Learned estimates of DFT results for materials that may not exist (not simulated directly).

With ML-r2SCAN with HSE06 band edges, we obtain for GaN (000-1) contacted by La5Si3 (remark: this method failed a lab check) a Schottky barrier to the conduction band of 0.96 eV.